Estimates from a network trained on simulations.

* Zr$_{13}$Co$_2$ (P$\bar{1}$), neutral missing Co atom ($\mathrm{v_{Co}}$), cobalt chemical potential at its upper limit: ML-r2SCAN meta-GGA energy of formation 1.31 eV
* junction between PbHf$_{0.75}$Ti$_{0.25}$O$_3$ and KTa$_{0.5}$Nb$_{0.5}$O$_3$ on a (001) SrTiO$_3$ substrate: an ML model of a dielectric-dependent hybrid + spin-orbit coupling (remark: this method failed a lab check) electron barrier from PbHf$_{0.75}$Ti$_{0.25}$O$_3$ into KTa$_{0.5}$Nb$_{0.5}$O$_3$ -0.80 eV
* P4$_2$/mnm zinc fluoride (100) on top of I$\bar{4}$2d silver gallium telluride (101): ML-r2SCAN+rVV10 with HSE06 band edges hole barrier from ZnF$_2$ into AgGaTe$_2$ -4.51 eV
* KMnS$_2$ (P$\bar{1}$), neutral missing Mn atom ($\mathrm{v_{Mn}}$), manganese chemical potential at its upper limit: ML-r2SCAN meta-GGA energy of formation 3.38 eV
* LaCuAl$_4$Ge$_2$ (R$\bar{3}$m): ML-r2SCAN meta-GGA formation energy per atom -0.44 eV/atom
* Ba2BiCuO6 (Fm-3m): ML-HSE06 hybrid DFT predicted VBM–CBM gap 0.28 eV
* Sr2Si3O8 (P21), (102) surface, from the bulk band edges: ML-r2SCAN meta-GGA IP 5.91 eV
* junction between In$_{0.1875}$Al$_{0.4375}$Ga$_{0.375}$As and AlAsSb (Sb fraction 0.8125) on a (110) InAs substrate: ML-HSE06 + spin-orbit coupling (remark: this method failed a lab check) electron barrier from In$_{0.1875}$Al$_{0.4375}$Ga$_{0.375}$As into AlAs$_{0.1875}$Sb$_{0.8125}$ 0.97 eV